# Neural-network predictions (not simulated directly)

ML-r2SCAN gives the largely disordered Re3Be–amorphous HfO2 interface (remark: a learned potential made the glass; this method failed a lab check) an effective work function of 4.16 eV.
ML-r2SCAN gives the (11-1) surface of KEuCr2O8 (C2/m) (from the bulk band edges) an ionization potential of 7.35 eV.
ML-r2SCAN predicts that YPt7Sn2P2 (I4/mmm) has a plasma frequency of 3.98 eV.
ML-r2SCAN predicts that MgAl6P4Te4 (F-43m) has a shear modulus of 31.8 GPa.
ML-r²SCAN+rVV10 gives Na2PtI2F4 (I4/mmm) a mean electron effective mass of 0.57 electron masses.
ML-r²SCAN+rVV10 predicts that 1L-PdSe2 supported on ZrN(100) has a unrelaxed work of separation of 3.03 J/m².
ML-r²SCAN+rVV10 with HSE06 band edges predicts that P63/mmc NiAs(10-10) on Fm-3m NaI(110) (remark: this method failed a lab check) has an electron barrier of 2.66 eV.
ML-r2SCAN predicts that SrAl2O(ScO3)2 (R32) has an electronic permittivity by r2SCAN of 2.78.
ML-r2SCAN gives the HfMg–amorphous HfO2 interface (remark: a learned potential made the glass; this method failed a lab check) an effective work function of 3.33 eV.
ML-r2SCAN gives the (013) surface of ZrNbRh (Imma) a work function of 3.87 eV.
ML-HSE06 predicts that KRbEr2Hg2Te6 (P222) has a formation energy of -1.12 eV per atom.
ML-r²SCAN+rVV10 predicts that MgRu6Ga5 (Immm) has a bulk modulus of 213 GPa.
ML-r²SCAN with HSE06 band edges predicts that a ZrIr2/6H-SiC(000-1) stack (remark: this method failed a lab check) has an electron barrier of 0.98 eV.
ML-r²SCAN+rVV10 with HSE06 band edges gives a cubic LaAlO3(110)/BeTe(110) junction a valence offset (film less substrate) of -3.63 eV.
ML-r2SCAN predicts that the CaMn–amorphous Al2O3 interface (remark: a learned potential made the glass) has a unrelaxed work of separation of 2.49 J/m².
ML-r²SCAN+rVV10 predicts that Sr4SnTe5 (I4/mmm) has a mean lattice thermal conductivity with one isotope of each element at 300 K by the Boltzmann equation in r2SCAN of 3.4 W/(m K).